These calculated values have been blurred a little, so none is exact

- Si-I, pair made of substitutional P and substitutional S (P_Si–S_Si): approximate hybrid DFT (HSE06) pair binding energy (P_Si• + S_Si× -> (P_Si–S_Si)•, positive if bound) 1.27 eV
- β-Ga₂O₃, pair made of an Al-for-Ga substitution and a N-for-O substitution (Al_Ga–N_O): approximate hybrid DFT (HSE06) transition level ε(+/0) measured down from the CBM 2.25 eV
- sapphire (Al₂O₃), pair made of a C-for-O substitution and an O vacancy (C_O–V_O): approximate hybrid DFT (HSE06) (remark: the host may rearrange around C_O–v_O(-3); a lower state of C_O–v_O(-3) may be missing) pair binding energy (C_O′′ + V_O′ -> (C_O–V_O)′′′, positive if bound) 0.4 eV
- zinc-blende AlAs in F-43m, Te on As's site next to a vacancy of As: approximate hybrid DFT (HSE06) (remark: Te_As–v_As can rearrange into a lower defect) transition level ε(2+/0) measured from the VBM 0.99 eV
- rhombohedral perovskite AlLaO₃, pair made of a F-for-O substitution and a N-for-O substitution (F_O–N_O): approximate hybrid DFT (HSE06) transition level ε(5+/4+) measured down from the CBM 4.29 eV
- monoclinic HfO₂, pair made of an Y-for-Hf substitution and the F interstitial (Y_Hf–Fᵢ): approximate hybrid DFT (HSE06) (remark: Y_Hf–F_i(0) can rearrange into a lower defect; the host may rearrange around Y_Hf–F_i(0); Y_Hf–F_i can rearrange into a lower defect; F_i(+1) can rearrange into a lower defect; F_i can rearrange into a lower defect) pair binding energy (Y_Hf′ + Fᵢ• -> (Y_Hf–Fᵢ)×, positive if bound) 1.17 eV
- α-quartz SiO₂, Crᵢ migration, q=+2, unpaired electrons: 4: approximate DFT (r2SCAN) migration barrier E_m in the [0 0 1] direction 0.66 eV
- sphalerite ZnTe, pair made of a Zn vacancy and a Zn vacancy (V_Zn–V_Zn): approximate hybrid DFT (HSE06) (remark: v_Zn–v_Zn can rearrange into a lower defect) pair binding energy (V_Zn′′ + V_Zn′′ -> (V_Zn–V_Zn)′′′′, positive if bound) -1.37 eV
- cubic CdTe, pair made of an As-for-Te substitution and a Cl-for-Te substitution (As_Te–Cl_Te): approximate hybrid DFT (HSE06) pair binding energy (neutral defects, positive if bound) 1.81 eV
- monoclinic HfZrO₄ (hafnium zirconium oxide) in Pc, No. 7, pair made of a N-for-O substitution and an Y-for-Zr substitution (N_O–Y_Zr), an ordered alloy: approximate hybrid DFT (HSE06) pair binding energy (neutral defects, positive if bound) 2.08 eV
- 2H-WS₂ in P6₃/mmc, No. 194, pair made of a N-for-S substitution and a Nb-for-W substitution (N_S–Nb_W): approximate hybrid DFT (HSE06) pair binding energy (N_S× + Nb_W′ + h⁺ -> (N_S–Nb_W)×, positive if bound) 0.04 eV
- tetragonal SnO, pair made of a F-for-O substitution and a Ga-for-Sn substitution (F_O–Ga_Sn): approximate hybrid DFT (HSE06) pair binding energy (Fermi level in the middle of the gap, positive if bound) 0.06 eV
- hexagonal La₂O₃, pair made of a Ge-for-La substitution and an Y-for-La substitution (Ge_La–Y_La): approximate hybrid DFT (HSE06) (remark: Ge_La–Y_La(-1) has rearranged away from the named sites; the host may rearrange around Ge_La–Y_La(-1)) pair binding energy (Ge_La′ + Y_La× -> (Ge_La–Y_La)′, positive if bound) -0.05 eV
- h-BN, pair made of a Mg-for-B substitution and the H interstitial (Mg_B–Hᵢ): approximate hybrid DFT (HSE06) pair binding energy (Mg_B× + Hᵢ• -> (Mg_B–Hᵢ)•, positive if bound) 2.44 eV
- wurtzite AlN in P63mc, Zn on Al's site next to interstitial H: approximate hybrid DFT (HSE06) pair binding energy (neutral defects, positive if bound) 4.6 eV
- wurtzite GaN in P63mc, Ge on Ga's site next to Zn on Ga's site: approximate hybrid DFT (HSE06) pair binding energy (Fermi level at the valence band maximum, positive if bound) 0.28 eV
- zinc-blende GaAs in F-43m, Ga on As's site next to In on Ga's site: approximate hybrid DFT (HSE06) pair binding energy (Ga_As• + In_Ga× -> (Ga_As–In_Ga)•, positive if bound) -0.04 eV
- 4H-SiC, pair made of a Si vacancy and the O interstitial (V_Si–Oᵢ): approximate hybrid DFT (HSE06) (remark: v_Si–O_i(0) can rearrange into a lower defect; v_Si–O_i can rearrange into a lower defect) transition level ε(0/-) measured from the VBM 2.19 eV
- bcc Ta, diffusion of the Pd_Ta-V_Ta complex: approximate DFT (r2SCAN) migration energy (E_m) for three-dimensional transport 1.32 eV
- hafnon (HfSiO₄), pair made of a F-for-O substitution and a Hf vacancy (F_O–V_Hf): approximate hybrid DFT (HSE06) (remark: the host may rearrange around F_O–v_Hf(+1)) transition level ε(+/-) measured from the VBM 1.6 eV
- GeO2 in P42/mnm, Be migration by the interstitial mechanism, rutile, charge +2: approximate DFT (r2SCAN) migration barrier E_m in the [0 0 1] direction 0.61 eV
- wurtzite ZnO, pair made of an Ag-for-Zn substitution and a Na-for-Zn substitution (Ag_Zn–Na_Zn): approximate hybrid DFT (HSE06) (remark: a level of Na_Zn may be missing) pair binding energy (Ag_Zn• + Na_Zn′ -> (Ag_Zn–Na_Zn)×, positive if bound) 0.58 eV
- SiGe in F-43m, Sn migration by the interstitial mechanism, ordered zinc-blende, charge 0: approximate DFT (r2SCAN) migration energy (E_m) for three-dimensional transport 1.49 eV
- rock-salt TiC, diffusion of the Ga_Ti-V_Ti complex: approximate DFT (r2SCAN) (remark: The search reached its limit of time before it had tried every likely hop, so a lower path is likelier than usual; In r2SCAN the search met a form with two or more host atoms on other elements' sites, 3.9 eV under the path's top; The C atoms round a vacancy of Ti can bond to each other in many ways, of which a search meets only some) migration energy (E_m) for three-dimensional transport 6.87 eV
- ZrSiO4 in I41/amd, La on Zr's site next to La on Zr's site: approximate hybrid DFT (HSE06) pair binding energy (Fermi level at the host's own trapped electron's level, positive if bound) -0.22 eV
- cubic Sc₂O₃, pair made of a Mg-for-Sc substitution and a Si-for-Sc substitution (Mg_Sc–Si_Sc): approximate hybrid DFT (HSE06) pair binding energy (neutral defects, positive if bound) 4.72 eV
- beta-Si3N4 in P63/m, Al on Si's site next to C on Si's site: approximate hybrid DFT (HSE06) (remark: the host may rearrange around Al_Si–C_Si(+1)) pair binding energy (Al_Si× + C_Si• -> (Al_Si–C_Si)•, positive if bound) 0.55 eV
- CuAu-I ordered InGaAs2 in P-4m2, In vacancy, an ordered alloy: approximate hybrid DFT (HSE06) (remark: v_In can rearrange into a lower defect) transition level ε(-/2-) measured from the VBM 0.99 eV
- rutile SnO₂, diffusion of the W_Sn-V_Sn complex, q=-2: approximate hybrid DFT (HSE06) migration barrier E_m in the [0 0 1] direction 3.08 eV
- baddeleyite (ZrO₂), pair made of an Al-for-Zr substitution and a Ga-for-Zr substitution (Al_Zr–Ga_Zr): approximate hybrid DFT (HSE06) (remark: the host may rearrange around Al_Zr–Ga_Zr(+2); the host may rearrange around Al_Zr(+1); the host may rearrange around Ga_Zr(+2)) pair binding energy (Fermi level at the host's own trapped hole's level, positive if bound) 1.31 eV
- CaF2 in Fm-3m, Y on Ca's site next to interstitial F: approximate hybrid DFT (HSE06) pair binding energy (Y_Ca• + Fᵢ× -> (Y_Ca–Fᵢ)•, positive if bound) -0.15 eV